A fitted model's guesses for known or invented materials.

We ran ML-G0W0 with spin-orbit coupling on trigonal BaCuC₂O₆ (P3̄c1) and found that its estimated band gap Eg is 3.54 eV.
When a Mo₃Co/a-Al₂O₃ stack is calculated with ML-DFT (r2SCAN) (remark: a learned potential made the glass), the unrelaxed W_sep is 2.27 J/m^2.
When amorphous Bi8Sb12Se80 is calculated with ML-r²SCAN+rVV10 (remark: a learned potential made the glass), the density is 4.88 g cm⁻³.
We ran ML-DFT (r2SCAN) on a dilute Au solute in Cr (Im-3m) and found that its solution energy E_sol (elemental solute reference) is 1.01 eV.
We ran an ML model of a dielectric-dependent hybrid with spin–orbit coupling on a PbHf₀.₇₅Ti₀.₂₅O₃/Ba₀.₅Ca₀.₅HfO₃ heterostructure on a (001) CaZrO₃ substrate (remark: this method failed a lab check) and found that its band offset CBM(Ba₀.₅Ca₀.₅HfO₃) − CBM(PbHf₀.₇₅Ti₀.₂₅O₃) is 1.66 eV.
When Ba vacancy hopping in tetragonal Au₂BaAs₂ (I4/mmm) (path: the easiest) is calculated with ML-r²SCAN on a learned potential's paths, the activation energy for migration is 2.07 eV.
When triclinic PtCo₆Zn₃Ca₃O₁₇ (P1̄) is calculated with ML-DFT (r2SCAN), the effective mass of electrons is 2.8 m_0.
We ran ML-r²SCAN+rVV10 on amorphous Hf52Mg26B14Ta8 oxide (remark: a learned potential made the glass) and found that its tensile modulus is 130 GPa.
When orthorhombic Zr₂ScN₃ (Pnma) is calculated with ML-DFT (r2SCAN), the formation energy from the elements is -2.04 eV per atom.
When an In₀.₂₅Ga₀.₇₅As/GaAs₀.₆₂₅Sb₀.₃₇₅ heterostructure on a (001) InP substrate is calculated with ML-HSE06 with spin–orbit coupling (remark: this method failed a lab check), the band offset CBM(GaAs₀.₆₂₅Sb₀.₃₇₅) − CBM(In₀.₂₅Ga₀.₇₅As) is 0.30 eV.
When a neutral P vacancy in trigonal Mg₂SrP₂ (P3̄m1) (P-rich) is calculated with ML-r²SCAN+rVV10, the ΔEf is 4.35 eV.
When triclinic Be₁₂Sb₄O₂₁ (P1) is calculated with ML-DFT (r2SCAN), the modulus of rigidity (G) is 96 GPa.
When monoclinic AlPO₄·2H₂O (P2₁/c) is calculated with ML-DFT (r2SCAN), the effective mass of electrons is 0.50 m_0.
We ran ML-DFT (r2SCAN) on a (0 0 1)-oriented monoclinic RbFrAt₂O₆ surface (Pm) and found that its ionization potential is 5.00 eV.
When orthorhombic MnSc₂Gd₂₀BaS₄₃ (Pmc2₁) (temperature: 300) is calculated with ML-DFT (r2SCAN), the Tr(κL)/3 of the isotopically pure material at 300 K (BTE, r2SCAN functional) is 1.70 W m-1 K-1.
When the (210) surface of HfZr2P3Rh3 (Pnma) is calculated with ML-DFT (r2SCAN), the surface energy per unit area is 1.66 J/m^2.